formula; method; result
In0.0625Al0.4375Ga0.5Sb/In0.625Ga0.375As0.625Sb0.375 on GaSb(001); ML-HSE06 + SOC; predicted bandgap of In0.0625Al0.4375Ga0.5Sb 1.1 eV
In0.0625Al0.9375As0.25Sb0.75/Ga0.4375In0.5625As on InAs(001); ML-HSE06 + SOC; predicted bandgap of In0.0625Al0.9375As0.25Sb0.75 1.4 eV
AlAs/ZnTe0.75S0.25 on Si0.375Ge0.625(001); ML-HSE06 + SOC; predicted bandgap of AlAs 1.9 eV
Al0.9375Ga0.0625As0.1875Sb0.8125/ZnSe0.1875Te0.8125 on GaSb(001); ML-HSE06 + SOC; predicted bandgap of Al0.9375Ga0.0625As0.1875Sb0.8125 1.4 eV
Ga0.75In0.25As/Al0.5625Ga0.4375As0.875P0.125 on GaAs(001); ML-HSE06 + SOC; predicted bandgap of In0.25Ga0.75As 1.0 eV
InAs0.6875P0.3125/GaAs0.1875Sb0.8125 on In0.3125Al0.6875As(110); ML-HSE06 + SOC; predicted bandgap of InAs0.6875P0.3125 0.7 eV
GaP0.5625As0.4375/ZnTe0.4375S0.5625 on GaAs(001); ML-HSE06 + SOC; predicted bandgap of GaAs0.4375P0.5625 1.7 eV
In0.125Ga0.875As0.8125P0.1875/Al0.75In0.25P on GaAs(110); ML-HSE06 + SOC; predicted bandgap of In0.125Ga0.875As0.8125P0.1875 1.3 eV
Al0.875Ga0.125As0.625Sb0.375/In0.75Al0.25As on InP(001); ML-HSE06 + SOC; predicted bandgap of Al0.875Ga0.125As0.625Sb0.375 1.5 eV
In0.0625Al0.9375As0.6875P0.3125/Sn0.125Si0.875 on Si0.25Ge0.75(001); ML-HSE06 + SOC; predicted bandgap of In0.0625Al0.9375As0.6875P0.3125 1.8 eV
Al0.0625Ga0.9375As0.5625Sb0.4375/In0.5625Al0.25Ga0.1875As on InAs(001); ML-HSE06 + SOC; predicted bandgap of Al0.0625Ga0.9375As0.5625Sb0.4375 0.36 eV
In0.0625Al0.0625Ga0.875Sb/Hg0.0625Cd0.5625Mg0.375Se on GaSb(001); ML-HSE06 + SOC; predicted bandgap of In0.0625Al0.0625Ga0.875Sb 0.6 eV
In0.1875Al0.8125N/In0.125Al0.875N on GaN(0001); ML-HSE06 + SOC; predicted bandgap of In0.1875Al0.8125N 3.8 eV
Ge/Al0.6875Ga0.3125P on AlP(001); ML-HSE06 + SOC; predicted bandgap of Ge 0.6 eV
Ge0.34375Si0.65625/Ge0.5Si0.5 on GaAs(110); ML-HSE06 + SOC; predicted bandgap of Si0.65625Ge0.34375 0.9 eV
GaSb/GaP0.5As0.5 on GaSb(110); ML-HSE06 + SOC; predicted bandgap of GaSb 0.6 eV
InP/In0.4375Al0.5625As0.125Sb0.875 on GaSb(001); ML-HSE06 + SOC; predicted bandgap of InP 0.9 eV
In0.1875Al0.8125N/Al0.1875Ga0.8125N on Al0.5625In0.4375N(0001); ML-HSE06 + SOC; predicted bandgap of In0.1875Al0.8125N 3.5 eV
MgSe0.5625S0.4375/In0.25Al0.75As0.625P0.375 on GaSb(001); ML-HSE06 + SOC; predicted bandgap of MgS0.4375Se0.5625 3.1 eV
Ga0.3125In0.6875As/In0.5625Al0.25Ga0.1875As0.1875P0.8125 on InP(001); ML-HSE06 + SOC; predicted bandgap of In0.6875Ga0.3125As 0.48 eV
CdSe/Mg0.75Cd0.25Te on CdTe(001); ML-HSE06 + SOC; predicted bandgap of CdSe 0.9 eV
AlAs0.125Sb0.875/In0.75Al0.25Sb on InP(110); ML-HSE06 + SOC; predicted bandgap of AlAs0.125Sb0.875 1.1 eV
In0.3125Ga0.6875As0.75Sb0.25/In0.25Al0.25Ga0.5Sb on InP(001); ML-HSE06 + SOC; predicted bandgap of In0.3125Ga0.6875As0.75Sb0.25 0.49 eV
InAs0.75Sb0.25/AlAs0.1875Sb0.8125 on InAs(001); ML-HSE06 + SOC; predicted bandgap of InAs0.75Sb0.25 0.11 eV
In0.125Ga0.875As0.6875P0.3125/Al0.75In0.25As on GaAs(001); ML-HSE06 + SOC; predicted bandgap of In0.125Ga0.875As0.6875P0.3125 1.4 eV
In0.1875Al0.125Ga0.6875As/Al0.875Ga0.125As0.875P0.125 on GaAs(001); ML-HSE06 + SOC; predicted bandgap of In0.1875Al0.125Ga0.6875As 1.2 eV
CdTe/Mg0.6875Cd0.3125Te on MgSe0.1875Te0.8125(110); ML-HSE06 + SOC; predicted bandgap of CdTe 1.3 eV
InAs/In0.4375Al0.5625As0.875Sb0.125 on InP(001); ML-HSE06 + SOC; predicted bandgap of InAs 0.32 eV
Al0.75Ga0.25As0.5625P0.4375/AlAs on Ge(110); ML-HSE06 + SOC; predicted bandgap of Al0.75Ga0.25As0.5625P0.4375 2.0 eV
GaSb0.0625As0.9375/Al0.6875In0.3125P on Ge(110); ML-HSE06 + SOC; predicted bandgap of GaAs0.9375Sb0.0625 1.2 eV
In0.6875Ga0.3125As0.8125P0.1875/Al0.25Ga0.75As0.375Sb0.625 on AlAs0.8125Sb0.1875(001); ML-HSE06 + SOC; predicted bandgap of In0.6875Ga0.3125As0.8125P0.1875 0.7 eV
Ge/Ge0.4375Si0.5625 on Si0.25Ge0.75(001); ML-HSE06 + SOC; predicted bandgap of Ge 0.7 eV